Surrogate-model predictions:

Task: estimate the ML-r2SCAN+rVV10 result for ordered Ba0.75Ca0.25S in Cmmm.
Answer: Debye characteristic temperature 281 K

Task: estimate the ML-r2SCAN result for La3Y9SiGe3F20 in Cc.
Answer: Debye characteristic temperature 344 K

Task: estimate the ML-r2SCAN result for BaAg2SnS4 in Pnma.
Answer: Debye characteristic temperature 206 K

Task: estimate the ML-r2SCAN+rVV10 result for Ba10H8O8Zn in C2/c.
Answer: Debye characteristic temperature 271 K

Task: estimate the ML-r2SCAN+rVV10 result for ZrTiTe4 in C2/m.
Answer: Debye characteristic temperature 197 K

Q: What does ML-r2SCAN give for La(HF)(BF4)2F in P21/m?
A: The Debye characteristic temperature is 316 K.

Task: estimate the ML-r2SCAN result for Ti4Ta3 in P21/m.
Answer: Debye characteristic temperature 258 K

Task: estimate the ML-r2SCAN+U result for Cu2WF8 in C2/m.
Answer: Debye characteristic temperature 208 K

Task: estimate the ML-r2SCAN result for LiSc3Pd2 in Fd-3m.
Answer: Debye characteristic temperature 263 K

Task: estimate the ML-r2SCAN result for LuScRu2 in Fm-3m.
Answer: Debye characteristic temperature 303 K

Task: estimate the ML-r2SCAN result for Zn2As in P-62m.
Answer: Debye characteristic temperature 246 K

Q: What does ML-r2SCAN give for Ge2PtAl3 in P63/mmc?
A: The Debye characteristic temperature is 352 K.